These calculated values have been blurred a little, so none is exact.

Evaluating the conduction band offset ΔEc (positive if lower in GaO2H) for Pnma BaSi2O5(100) on Pnma GaO2H(100) with approximate r2SCAN+rVV10 with HSE06 band edges gives 2.6 eV.
In the approximate r2SCAN with HSE06 band edges description of the SiGe(001)–CoSi2 interface, the Schottky barrier Φp is 0.4 eV.
Estimated energy of segregation to the interface from within GaN for F as an interstitial at the interface of Al0.25Ga0.75N on GaN(0001) (2.85×10¹⁴ per cm²) (approximate r2SCAN): -0.15 eV.
Entry for Na on Ca's site in CaF2 (Fm-3m): approximate PBE0 acceptor ionization energy (0/-1) = 1.1 eV.
In approximate r2SCAN+rVV10 with HSE06 band edges, the Schottky barrier Φp associated with C2/c Pd5B2(100) on P-4m2 Ga2AsP(100) [zincblende (110)] (remark: this method failed a lab check: a barrier's change between two metals on one substrate) is about 0.5 eV.
For the TaB2(10-11) [P6/mmm]/NdCd(110) [Pm-3m] interface, the work of interfacial separation expected from approximate r2SCAN+rVV10 is 2.84 J m⁻².
The conduction band offset ΔEc (positive if lower in Si0.5625Ge0.4375) obtained with approximate HSE06 with spin–orbit coupling for Si0.5625Ge0.4375/Si0.21875Ge0.6875Sn0.09375 on Ge(001) is 0.63 eV.
The energy of segregation to the interface from within AlAs for Be in place of Al or Ga at the interface of AlAs on GaAs(001) (1.56×10¹⁴ per cm²), according to approximate HSE06, is -0.31 eV.
The entry for a Nb_Zr-Si_Zr pair in baddeleyite (zirconium oxide) (remark: some electrons of Si_Zr(-2) may be the host's own) records the approximate HSE06 binding energy for Nb_Zr (q = -1) + Si_Zr (q = -2) ⇌ (Nb_Zr-Si_Zr) (q = -3) (positive means attraction) as about -0.82 eV.
For a system consisting of Sb incorporated on the N sublattice at the Al0.25Ga0.75N-on-GaN(0001) interface (2.85×10¹⁴ per cm²), the approximate HSE06 partitioning energy (bulk Al0.25Ga0.75N minus bulk GaN) is 0.4 eV.
According to approximate HSE06, the (+1/0) thermodynamic transition level above the valence band edge for Ge on Zr's site next to Hf on Zr's site in monoclinic ZrO2 (P21/c) equals about 0.9 eV.
Estimated binding energy for Ge_Si (q = 0) + S_Si (q = 0) ⇌ (Ge_Si-S_Si) (q = 0) (positive means attraction) for a Ge_Si-S_Si pair in silicon (approximate HSE06): 0.0 eV.
The approximate r2SCAN functional places the activation energy for diffusion for Mo migration by the vacancy mechanism in Al (Fm-3m, fcc, on Al's site, paired with a vacancy of Al) at 3.0 eV.
The conduction band offset ΔEc (positive if lower in Mo0.75W0.25S2) for the 2D heterostructure GaTe/W0.25Mo0.75S2, according to approximate r2SCAN+rVV10 with HSE06 band edges, is about 0.7 eV.
The approximate r2SCAN number for the segregation energy at the most favourable site of the Pt host with I solute at T = 450 K is -1.49 eV.
The approximate HSE06 value of the binding energy for neutral defects (positive means attraction) for Zn on Ga's site next to interstitial F in wurtzite GaN (P63mc) (remark: Zn_Ga–F_i can rearrange into a lower defect; F_i can rearrange into a lower defect) is 1.72 eV.
The value we adopt for the approximate HSE06 (+2/+1) thermodynamic transition level above the valence band edge of a Ge_Si-C_i pair in 4H-silicon carbide is about 1.31 eV.
Density functional theory with approximate HSE06 puts the acceptor ionization energy (0/-1) for a La_Zr-Ta_Hf pair in ordered Hf0.5Zr0.5O2 (Pc, an ordered alloy) at 4.7 eV.
